Surrogate-model predictions

GaN (space group P63mc), interstitial Ru diffusion, wurtzite, charge 0
functional: estimated r2SCAN
migration energy: 1.36 eV

BN (space group F-43m), Si occupying one B site as a nearest neighbour of the Sr_B substitutional defect
functional: ML-HSE06
binding energy (positive if they attract) (Si_B(+1) + Sr_B(0) → Si_B–Sr_B(+1)): 0.33 eV

4H-SiC, Co at an interstitial site and substitutional In on the C site on neighbouring sites
functional: ML-HSE06
binding energy of the 0 complex: 1.01 eV

germanium, tin atom occupying a germanium site next to an extra, interstitial nitrogen atom
functional: surrogate HSE06
remark: shallow levels aren't counted
thermodynamic charge transition level (+1/0) from the valence band: 0.29 eV